These calculated values have been blurred a little, so none is exact.

The approximate PBE0 value of the ε(0/+) − Ev for oxygen-site fluorine neighboring the lanthanum vacancy in hexagonal lanthanum sesquioxide (No. 164) (remark: the host may rearrange around F_O–v_La(+1); the host may rearrange around F_O–v_La(0); F_O–v_La can rearrange into a lower defect) is about 1.33 eV.
Checked the approximate r2SCAN ε(−/0) − Ev for Zr on Si's site next to a vacancy of O in alpha-quartz SiO2 (P3221) and got 5.88 eV.
The approximate HSE06 number for the ε(−/0) − Ev of hafnium-site aluminum neighboring hafnium-site magnesium in monoclinic hafnium(IV) oxide (No. 14) (remark: the host may rearrange around Al_Hf–Mg_Hf(0); the host may rearrange around Al_Hf–Mg_Hf(-1)) is 1.01 eV.
Entry for oxygen-site sulfur neighboring oxygen-site sulfur in beta-gallium sesquioxide (No. 12) (remark: S_O–S_O(+4) may not be converged; the host may rearrange around S_O–S_O(+4)): approximate HSE06 ε(2+/4+) − Ev = about 0.49 eV.
For aluminum-site titanium neighboring aluminum-site zinc in wurtzite aluminium nitride (remark: at or just beyond a band edge in HSE06), the ε(2−/−) − Ev at the approximate r2SCAN level of theory is about 5.08 eV.
If you need the ε(+/3+) − Ev for oxygen-site carbon neighboring a hydrogen interstitial in α-aluminum(III) oxide, approximate PBE0 gives 2.94 eV.
